Estimates, from a fitted model

Reminder to self: ML-estimated longitudinal sound velocity of RbAg13 = 3615 m/s.
Caption: F-43m YPtAs unit cell. ML-estimated Debye characteristic temperature: 288 K.
BH5C5ClOF4 has a room-temperature ML-estimated atomic volume of 11.4 Å³.
% Rb2Hg3S4: ML-estimated thermal conductivity κ = 0.413 W m⁻¹ K⁻¹
Thanks — so Ti0.91Al0.09 has an ML-estimated enthalpy of formation from the elements of -0.10 eV/atom, right?
Actually the ML-estimated band gap energy of NiSn(BO3)2 is 4.49 eV.
Nominal ML-estimated heat of formation of P4Ir3S16: -0.23 eV/atom
pretty sure the ML-estimated bandgap of RbYZnSe3 is 2.46 eV